* interface of NaNbO3 with LaAlO3 on a (001) K0.5Ag0.5TaO3 substrate: an ML model of a dielectric-dependent hybrid with spin–orbit coupling (remark: this method failed a lab check) hole barrier from the first layer into the second 0.0 eV